A fitted model's guesses for known or invented materials (not simulated directly)

amorphous Ta84La16 oxynitride with 51% N by ML-r²SCAN+rVV10 (remark: a learned potential made the glass) → formation energy -2.25 eV/atom